Estimates for ideal, clean interfaces

When the Au(001)–CuAl2-structured Ta2Si(112) interface is calculated with estimated r²SCAN+rVV10 (remark: this method has passed no lab check, and failed one on pairs that react), the reversible work per unit area to separate the interface into two free surfaces is 3.35 J/m^2.
When ScSb(100) on Sn(100) is calculated with estimated r²SCAN+rVV10, the work per unit area to separate the interface into two free surfaces is 0.79 J/m^2.
When Cs2S3(110) on BaMg2As2(0001) is calculated with estimated r²SCAN+rVV10, the work per unit area to separate the interface into two free surfaces is 0.32 J/m^2.
We ran estimated r²SCAN+rVV10 on I4/mmm ZrH2(101) on Fm-3m Ir(110) and found that its work per unit area to separate the interface into two free surfaces is 4.06 J/m^2.
We ran estimated r²SCAN+rVV10 on CoSi2(111) on trigonal GeO2(10-10) (remark: this method failed a lab check: work of separation) and found that its work per unit area to separate the interface into two free surfaces is 2.43 J/m^2.
When Al(100) on ScGe(001) is calculated with estimated r²SCAN+rVV10, the work per unit area to separate the interface into two free surfaces is 1.73 J/m^2.
We ran estimated r²SCAN+rVV10 on V3Sb(100) on Bi2Se3(0001) (remark: this method failed a lab check: work of separation) and found that its work per unit area to separate the interface into two free surfaces is 2.12 J/m^2.
When BaAg2(112) on TlCl(110) is calculated with estimated r²SCAN+rVV10 (remark: this method failed a lab check: work of separation), the work per unit area to separate the interface into two free surfaces is 0.87 J/m^2.
We ran estimated r²SCAN+rVV10 on Pmmn Cu3Sn(100) on R-3m KLaTe2(0001) (remark: this method failed a lab check: work of separation) and found that its work per unit area to separate the interface into two free surfaces is 0.33 J/m^2.
We ran estimated r²SCAN+rVV10 on SnS2(0001) on ZnO2H2(010) and found that its work per unit area to separate the interface into two free surfaces is 0.33 J/m^2.
When Ru(0001) on Co2MnGa(100) is calculated with estimated r²SCAN+rVV10, the work per unit area to separate the interface into two free surfaces is 5.4 J/m^2.
We ran estimated r²SCAN+rVV10 on Co2AlSi2(0001) on GeSe(100) (remark: this method failed a lab check: work of separation) and found that its work per unit area to separate the interface into two free surfaces is 0.63 J/m^2.
We ran estimated r²SCAN+rVV10 on AuZn(111) on TeO2(110) (remark: this method failed a lab check: work of separation) and found that its work per unit area to separate the interface into two free surfaces is 0.98 J/m^2.
We ran estimated r²SCAN+rVV10 on cubic GeTe(110) on PbClF(001) and found that its work per unit area to separate the interface into two free surfaces is 0.35 J/m^2.
When the Sr(111)–aluminium diboride-structured YB2(10−11) interface is calculated with estimated r²SCAN+rVV10 (remark: this method has passed no lab check, and failed one on pairs that react), the reversible work per unit area to separate the interface into two free surfaces is 1.37 J/m^2.
When Fm-3m TaN(100) on P4/mmm NbRu(101) is calculated with estimated r²SCAN+rVV10, the work per unit area to separate the interface into two free surfaces is 4.1 J/m^2.
We ran estimated r²SCAN+rVV10 on CoGe2(110) on CuAlSe2(110) (remark: this method failed a lab check: work of separation) and found that its work per unit area to separate the interface into two free surfaces is 1.07 J/m^2.
We ran estimated r²SCAN+rVV10 on Be(10-10) on BaTe(100) (remark: this method failed a lab check: work of separation) and found that its work per unit area to separate the interface into two free surfaces is 0.81 J/m^2.
When the Ba(110)–delafossite-structured PtCoO2(11−20) interface is calculated with estimated r²SCAN+rVV10 (remark: this method has passed no lab check, and failed one on pairs that react), the reversible work per unit area to separate the interface into two free surfaces is 2.52 J/m^2.
When Be(0001) on B-ended MgB2(0001) (aluminium diboride structure) is calculated with estimated r²SCAN+rVV10 (remark: this method has passed no lab check, and failed one on pairs that react), the reversible work per unit area to separate the interface into two free surfaces is 4.32 J/m^2.
We ran estimated r²SCAN+rVV10 on Fm-3m YSe(100) on P6/mmm TaB2(0001) and found that its work per unit area to separate the interface into two free surfaces is 2.68 J/m^2.
We ran estimated r²SCAN+rVV10 on Pd2Si(0001) on Pd3B(010) and found that its work per unit area to separate the interface into two free surfaces is 3.04 J/m^2.
We ran estimated r²SCAN+rVV10 on TiAl(101) on Bi3Se4(0001) and found that its work per unit area to separate the interface into two free surfaces is 2.07 J/m^2.
When Zr3Al3C5(0001) on LaCu2(0001) is calculated with estimated r²SCAN+rVV10, the work per unit area to separate the interface into two free surfaces is 2.86 J/m^2.
We ran estimated r²SCAN+rVV10 on FeNi3(111) on cubic CdSe(100) (remark: this method failed a lab check: work of separation) and found that its work per unit area to separate the interface into two free surfaces is 1.94 J/m^2.
We ran estimated r²SCAN+rVV10 on HfMo2(110) on ScB12(110) and found that its work per unit area to separate the interface into two free surfaces is 6.41 J/m^2.
When P4/mmm CoPt(100) on Cmcm TiSi2(021) is calculated with estimated r²SCAN+rVV10, the work per unit area to separate the interface into two free surfaces is 4.71 J/m^2.
When YCuS2(100) on KBr(100) is calculated with estimated r²SCAN+rVV10, the work per unit area to separate the interface into two free surfaces is 0.32 J/m^2.
When GaSb(110) on AlInAs2(112) [zincblende (110)] is calculated with estimated r²SCAN+rVV10, the work per unit area to separate the interface into two free surfaces is 1.48 J/m^2.
When the Ca(111)–Al-terminated 211 MAX-structured Ti2AlN(0001) interface is calculated with estimated r²SCAN+rVV10 (remark: this method has passed no lab check, and failed one on pairs that react), the reversible work per unit area to separate the interface into two free surfaces is 1.73 J/m^2.
We ran estimated r²SCAN+rVV10 on Ti5Al2C3(0001) on Ca(111) and found that its work per unit area to separate the interface into two free surfaces is 2.03 J/m^2.
When Fm-3m NdSe(100) on Fm-3m GeTe(100) is calculated with estimated r²SCAN+rVV10 (remark: this method failed a lab check: work of separation), the work per unit area to separate the interface into two free surfaces is 1.17 J/m^2.